| compound | space group | functional | interband ε2 (2 eV) |
|---|---|---|---|
| Gd3 Sn5 | Cmcm | ML-r²SCAN | 24 |
| Co3 Mg1 Zn1 | C2/c | ML-r²SCAN | 17 |
| Ga3 In1 Y3 | C2/m | ML-r²SCAN | 16 |
| NdCoGa | Pnma | ML-r²SCAN | 20 |
| Cu6GeSbPt10 | P4/mmm | ML-r²SCAN | 20 |
| Ge2 Mo3 Ti3 | R32 | ML-r²SCAN | 30 |
| Ga8 Pd12 Rh3 Sb1 | P1 | ML-r²SCAN | 19 |
| Ag2 Ga5 La1 Zn8 | C222 | ML-r²SCAN | 32 |
| Al1 Pt4 Zr1 | I4/mmm | ML-r²SCAN | 24 |
| Ga2 W1 Zr6 | P-62m | ML-r²SCAN | 20 |
| Au1 Ca2 Ga3 | Fmmm | ML-r²SCAN | 17 |
| Bi1 Hf2 Ta1 | P4/mmm | ML-r²SCAN | 21 |